According to ML-HSE06 + spin-orbit coupling, the interface of In0.6875Ga0.3125As0.5625P0.4375 with InGaAs (In fraction 0.25), coherently strained to (001)-oriented InP (remark: this method failed a lab check) has an Ev(In0.6875Ga0.3125As0.5625P0.4375) - Ev(In0.25Ga0.75As) of -0.24 eV.
At the ML-r²SCAN level, Dy5WB6O18 in P21, no. 4 shows an elastic shear modulus of 63 GPa.
According to ML-r2SCAN+rVV10, Bi3Cd2Ba2 in C2/m, no. 12 has a compression modulus of 34.6 GPa.
At the ML-r²SCAN level, the (100) surface of TaAu2 in Pnma shows a γ_surf of 1.67 J m⁻².
According to ML-HSE06 + spin-orbit coupling, the interface of AlAsSb (Sb fraction 0.375) with In0.25Ga0.75As0.4375P0.5625, coherently strained to (001)-oriented InP (remark: this method failed a lab check) has an Ev(AlAs0.625Sb0.375) - Ev(In0.25Ga0.75As0.4375P0.5625) of -0.06 eV.
At the ML-HSE06 level, Ca3Na3SbS2Cl3 in P63mc, no. 186 shows a predicted band gap Eg of 0.60 eV.
According to ML-r²SCAN, yttrium tungstate in P-421m, no. 113 has a hole effective mass of 16.2 m_e.
According to ML-r²SCAN, CuAcOS in P4/nmm, no. 129 (T = 300 K) has an isotopically pure lattice thermal conductivity of 2.26 W m⁻¹ K⁻¹.
According to ML-r2SCAN+rVV10, non-crystalline Si0.4Ti0.32Al0.28O1.24N0.41 (remark: a learned potential made the glass) has an energy of formation ΔEf of -2.61 eV atom⁻¹.
According to ML-r²SCAN, Y2CaO4 in Pnma, no. 62 (remark: without LO-TO splitting) has a highest phonon wavenumber at q = 0 (without LO–TO splitting) of 646 cm-1.
According to ML-r²SCAN, a neutral vacant O site (Va_O) in CsHP2O6 in P-1, no. 2 (oxygen chemical potential at its upper limit) has a defect formation enthalpy ΔHf of 3.45 eV.
At the ML-r2SCAN+rVV10 level, ThLiNaBr6 in P-31c, no. 163 shows an electron effective mass m* of 25.1 m_e.